Estimates from a network trained on simulations for materials that may not exist (not first-principles results)

At the ML-r²SCAN level, Zr3Ti9Sn4C8 (space group Cmmm, No. 65) shows an estimated band gap of 0.00 eV.

According to ML-r²SCAN, Bi6SeCl8O4 (space group P-1) has an estimated band gap of 2.52 eV.

At the ML-r²SCAN level, La3Rh2Pt (space group C2/c) shows an estimated band gap of 0.00 eV.

According to ML-r²SCAN+rVV10, NiSnS3 (space group R-3, No. 148) has an estimated band gap of 0.96 eV.

According to ML-r²SCAN, CaPtGa (space group Pnma, No. 62) has an estimated band gap of 0.00 eV.

At the ML-r²SCAN level, PbIr4Te3 (space group P6_3/mmc, No. 194) shows an estimated band gap of 0.00 eV.

According to ML-r²SCANh, YP3Se6 (space group C2/c) has an estimated band gap of 1.79 eV.

According to ML-r²SCAN, WNiGe2 (space group Immm, No. 71) has an estimated band gap of 0.00 eV.

According to ML-r²SCAN+rVV10, ordered ZnTe0.25Se0.75 (space group Pmn2_1, No. 31) has an estimated band gap of 1.83 eV.

According to ML-r²SCAN, Ca5Pt2In (space group I4/mcm, No. 140) has an estimated band gap of 0.00 eV.

According to ML-r²SCAN, CuPdF4 (space group P2_1/c, No. 14) has an estimated band gap of 0.87 eV.

At the ML-r²SCAN level, HfZr2Sb (space group I-4) shows an estimated band gap of 0.00 eV.